Learned estimates of DFT results for possibly hypothetical materials:

Crystal, Symmetry, Case, Method, Remark, Result
tetragonal CaMg₂PbF₈, I4₁/a, evaluated at temperature T = 300 K, ML-r²SCAN, -, coherence contribution to lattice thermal conductivity in percent 34.1
orthorhombic CaTaPt₂Al, Imm2, -, ML-r²SCAN, -, atomisation energy per atom 5.86 eV atom⁻¹
rhombohedral Sr₂YbMg₂As₄Pb, R3̄m, -, ML-r2SCAN+rVV10, -, ρλ figure of merit along the worst transport axis 420 ×10⁻¹⁶ Ω m²
rhombohedral HfNbCN, R3m, -, ML-r²SCAN, -, smallest intraband plasma frequency 5.46 eV
tetragonal Co₂PdAu, P4/mmm, -, ML-r²SCAN, -, stiffness coefficient c12 124 GPa
MoGeSiP6, P1, "interstitial Si, in the growth that favours it most", ML-r2SCAN+rVV10 with HSE06 band edges, further charges may be stable, defect formation energy of the +1 charge state for EF at the valence band edge 2.76 eV
cubic Ag₃TaTe₄, P4̄3m, -, ML-r2SCAN+rVV10 and r2SCAN, -, electron effective mass including polaronic renormalisation 1.15 m₀
trigonal Cs₃SrCd₂H₉, P3̄m1, -, ML-r2SCAN+rVV10 shifted to the HSE06 gap, -, long-wavelength refractive-index anisotropy 0.0070
Cr2Ni5Ru, Immm, -, ML-r²SCAN, -, imaginary part of the dielectric constant at a wavelength of 633 nm 30.8
orthorhombic Ba₂Mg₅Sn₃, Ibam, -, ML-r²SCAN, -, stiffness coefficient c11 73 GPa
Fm-3m NdSe(100) on R-3m Ba3Nb2O8(0001), -, -, ML-r2SCAN+rVV10, -, closest atomic contact across the interface 2.38 Å
rhombohedral Co₃Pt, R3̄m, -, ML-r²SCAN, -, atomisation energy per atom 5.02 eV atom⁻¹